Values estimated by a neural network for possibly hypothetical materials (not first-principles results)

ML-r2SCAN+rVV10 with HSE06 band edges run on P4/nmm LaCuOSe(100) on Fm-3m RbI(100) finished: VBM of LaCuOSe relative to RbI = 2.10 eV